Estimated by a model fitted to DFT

Task: estimate the ML-estimated HSE06 result for the O_N-O_i pair in wurtzite AlN.
Answer: binding energy of the complex formed via O_N(+1) + O_i(0) → O_N–O_i(+1) 0.45 eV

Q: What does ML-predicted HSE06 give for the Re_In-H_i complex in CuAu-I ordered InGaAs2 [P-4m2] (an ordered alloy)?
A: The binding energy (attraction positive) for Re_In(0) + H_i(+1) → Re_In–H_i(+1) is 0.39 eV.

Q: What does estimated HSE06 give for As on Ca's site next to Na on Ca's site in fluorite CaF2?
A: The reaction energy gain for As_Ca(-3) + Na_Ca(-1) → As_Ca–Na_Ca(-4) is -0.89 eV.

Q: What does ML-HSE06 give for a nearest-neighbor pair of a Cu atom at an interstitial site and Nb at a Hf site in monoclinic HfO2 [P21/c]?
A: The reaction energy gain for Nb_Hf(+1) + Cu_i(+2) → Nb_Hf–Cu_i(+3) is -0.32 eV.